Estimated by a model fitted to DFT

ferroelectric orthorhombic hafnium oxide, complex of substitutional Ag on the Hf site and a Be interstitial defect (Ag_Hf–Be_i)
functional: ML-predicted HSE06 hybrid DFT
Eb (energy released on pairing) for (Ag_Hf-Be_i) (q = 0) formed from Ag_Hf (q = -2) + Be_i (q = +2): 1.57 eV

ZnSe (zinc selenide), complex of substitutional P on the Zn site and a native Se interstitial (P_Zn–Se_i)
functional: estimated HSE06 hybrid DFT
Eb (energy released on pairing) for (P_Zn-Se_i) (q = -1) formed from P_Zn (q = -1) + Se_i (q = 0): 1.02 eV